Estimates, from a fitted model

Columns: ML-estimated band gap [electron-volts]; ML-estimated bulk modulus [gigapascals]; ML-estimated mean atomic volume [Å³ per atom]
MnS1.75Se0.25: 1.76 63 19.23
B0.85O0.15: 3.37 236 7.32
tin lead oxide (SnPbO2): 1.23 31.0 18.60
iron chromium bismuth sulfide (Fe0.92Cr1.7Bi0.3S4): 0.72 80 18.21
Rb4GeS4: 3.17 18.5 31.7
Pr4Fe0.94Mn0.06In2S10: 1.29 64 22.6
Sr0.3Ba0.7HI: 3.96 24.1 28.4
Bi2O13Cl4: 4.77 28.1 15.30
SrBiSO (P4/nmm): 1.25 51 23.0
WS2.97O0.03: 1.60 24.9 22.7
S0.99O0.01: 2.78 9.1 25.9
Na6Nb2CSO13: 4.06 48.9 12.98
Li4In3AlSe8: 2.86 36.8 24.9
Cs2LiP0.98Ta0.02O4: 6.18 35.2 17.67
AgTa3(TeO6)2: 3.65 86 13.83
EuEr0.5Dy0.5AgS3: 1.76 59 22.7